orthorhombic YHfCuPt₃S₁₀ [Imma] by ML-r²SCAN => electron-polaron mass m_pol 0.44 m₀
tetragonal SrBiO₄ [I4₁/a] by ML-r²SCAN => electron-polaron mass m_pol 1.53 m₀
Rb2GeTe3PdS [Fd-3m] by ML-r2SCAN+rVV10 and r2SCAN => electron-polaron mass m_pol 0.349 m₀
monoclinic Ga₄SiSe₇ [Pc] by ML-r2SCAN+rVV10 and r2SCAN => electron-polaron mass m_pol 0.290 m₀
Sr2BiAlS5 [Cmc21] by ML-r2SCAN+rVV10 and r2SCAN => electron-polaron mass m_pol 1.27 m₀
orthorhombic La₂AlO₃F₃ [Pnma] by ML-r²SCAN => electron-polaron mass m_pol 13.9 m₀
orthorhombic BeBrF [Pnma] by ML-r²SCAN => electron-polaron mass m_pol 0.68 m₀
monoclinic CeTeO₄ [C2] by ML-r²SCAN => electron-polaron mass m_pol 14.0 m₀
orthorhombic bismuth oxyfluoride [Pnma] by ML-r²SCAN => electron-polaron mass m_pol 1.47 m₀
monoclinic Li₄Sr₃Ge₂N₆ [C2/m] by ML-r²SCAN => electron-polaron mass m_pol 0.53 m₀
cubic Sr₂GaSbO₆ [Fm-3m] by ML-r²SCAN => electron-polaron mass m_pol 0.311 m₀
chalcopyrite BeSnP₂ by ML-r²SCAN => electron-polaron mass m_pol 0.367 m₀
rhombohedral GdScIn₂O₆ [R3] by ML-r²SCAN => electron-polaron mass m_pol 0.49 m₀
tetragonal NbVO₅ [P4] by ML-r²SCAN => electron-polaron mass m_pol 2.06 m₀
tetragonal BaCaAsF [P4/nmm] by ML-r²SCAN => electron-polaron mass m_pol 0.82 m₀
tetragonal Sr₂CaY₆O₁₂ [I4₁] by ML-r²SCAN => electron-polaron mass m_pol 1.16 m₀